ML-r2SCAN gives Fe9 Lu2 Tm1 in R-3m, No. 166 a formation enthalpy of -0.06 eV atom⁻¹.